Machine-learning estimates, not calculations

crystal  case  functional  result
wurtzite AlN  substitutional yttrium on the aluminum sublattice next to an aluminum interstitial  ML-HSE06  binding energy (positive if they attract) (Fermi level at the conduction band's bottom) 0.88 eV
2H-MoS2  interstitial Cr atom immediately neighbouring La substituting for Mo  ML-predicted HSE06  energy released by the reaction La_Mo(-1) + Cr_i(+1) → La_Mo–Cr_i(0) 0.63 eV